# Properties predicted by machine learning for known or invented materials (not simulated directly)

ML-r2SCAN+rVV10 predicts that HgCdTe2(001) [zincblende (100)] on SiO2(100) (P41212) (remark: this method failed a lab check) has a work of separation of 1.1 J/m².

ML-r2SCAN+rVV10 predicts that PdSi(011) on PaOBr3(10-1) (remark: this method failed a lab check) has a work of separation of 0.4 J/m².

ML-r2SCAN+rVV10 gives RuAl(110) on Nb5N6(0001), lattice match 2 (remark: this method failed a lab check) a work of separation of 2.9 J/m².

ML-r2SCAN+rVV10 gives Ag(100) on KAuO2(011) (remark: this method failed a lab check) a work of separation of 0.8 J/m².

ML-r2SCAN+rVV10 predicts that cubic ZrO2(110) on TmIn3(100), lattice match 4 (remark: this method failed a lab check) has a work of separation of 1.7 J/m².

ML-r2SCAN+rVV10 gives Pd2Si(10-10) on TeO2(101) (remark: this method failed a lab check) a work of separation of 1.3 J/m².

ML-r2SCAN+rVV10 gives CuAl(001) on Sm2O2Se(01-11) (remark: this method failed a lab check) a work of separation of 1.2 J/m².

ML-r2SCAN+rVV10 predicts that V3Ge(100) on TiCoSb(110) (remark: this method failed a lab check) has a work of separation of 3.4 J/m².

ML-r2SCAN+rVV10 gives P-3m1 Ho2O2Se(01-11) on P-43m Cu3TaS4(100) (remark: this method failed a lab check) a work of separation of 0.8 J/m².

ML-r2SCAN+rVV10 gives Zn(0001) on LaN(100) (remark: this method failed a lab check) a work of separation of 1.2 J/m².

ML-r2SCAN+rVV10 predicts that CaWO4(001) on CdCN2(01-12) (remark: this method failed a lab check) has a work of separation of 0.6 J/m².

ML-r2SCAN+rVV10 gives SrTa2O6(100) on TiP2S6(110) (remark: this method failed a lab check) a work of separation of 0.5 J/m².

ML-r2SCAN+rVV10 predicts that Ima2 Sr2In2O5(100) on P-3m1 CaZn2As2(0001) (remark: this method failed a lab check) has a work of separation of 1.6 J/m².

ML-r2SCAN+rVV10 predicts that IrO2(101) on hexagonal BN(0001), lattice match 2 (remark: this method failed a lab check) has a work of separation of 0.5 J/m².

ML-r2SCAN+rVV10 predicts that InSb(110) on SrCaSn(100) (remark: this method failed a lab check) has a work of separation of 1.0 J/m².

ML-r2SCAN+rVV10 gives Pd5B2(100) on TiSe3(001) (P21/m) (remark: this method failed a lab check) a work of separation of 1.4 J/m².